Learned estimates of DFT results for known or invented materials

## Cs₂AuBr₅ (I4mm, No. 107)
ML-r²SCAN+rVV10, without spin-orbit coupling, averaged at 300 K, over all directions results
average hole effective mass: 1.4 m_0

## CdInPTe (R3m, No. 160)
ML-r²SCAN+rVV10 results
average LTC at room temperature excluding isotope scattering, from r2SCAN Boltzmann transport calculations: 8 W/(m K)